Estimates, from a fitted model

# ML-estimated band gap [electronvolts]
Br<sub>0.3</sub>Cl<sub>5.7</sub>F<sub>6</sub> is 3.30
Ge<sub>0.9</sub>Ti<sub>0.1</sub>Li<sub>2</sub>O<sub>5</sub>V is 2.34
Sn2SbO1.63Se0.37I3 is 1.64
O<sub>4</sub>H<sub>19</sub>K<sub>4.75</sub>Na<sub>14.25</sub>Hg<sub>7</sub>N<sub>4</sub>Se<sub>19</sub> is 1.98
Na<sub>0.9</sub>K<sub>0.1</sub>In<sub>3</sub>Se<sub>5</sub> is 2.15
KZnI<sub>2</sub>Br (Pm-3m, No. 221) is 3.89
Ag<sub>2</sub>InScS<sub>4</sub> is 1.97
Rb<sub>4</sub>GeS<sub>4</sub> is 3.17
Ga3Br7 is 4.06
Cs<sub>2</sub>HgGe<sub>3</sub>Se<sub>8</sub> is 2.17
LiSbSn2Se5.4Te0.6 is 1.12
Cs<sub>2</sub>SnBr<sub>3</sub>Cl<sub>3</sub> (Fm-3m, No. 225) is 3.52
FeCd<sub>4</sub>Te<sub>5</sub> is 1.39
Na<sub>5</sub>Ni<sub>2</sub>SbS<sub>2</sub>O<sub>12</sub> is 3.82
Rb2NaAlCl6 is 6.98
Eu2TeSI2 is 1.28